Machine-learning estimates for real and hypothetical materials (not calculations)

Crystal, Symmetry, Functional, Single-crystal elastic constant C12 [GPa]
AlGa3C2O2, Immm, ML-r²SCAN, 102
RbGaIF3, Pc, ML-r²SCAN, 12
SrNiCrTaO6, Pc, ML-r²SCAN+U, 125
BaAuPdSn2, R-3m, ML-r²SCAN, 49
La6C2O2N, C2/m, ML-r²SCAN, 55
LaCa2Pd, Cmcm, ML-r²SCAN, 21
Ba6Pd2Au, P-31m, ML-r²SCAN, 12
Ag2CdSnTe2Se2, Fmm2, ML-r²SCAN+rVV10, 29
Sb4Ir2Se, C2/m, ML-r²SCAN+rVV10, 57
YSb2Ge6, C222, ML-r²SCAN, 35
Ag3TaS4, I-42m, ML-r²SCAN+rVV10, 45
YLa2Al3, P4/mmm, ML-r²SCAN, 47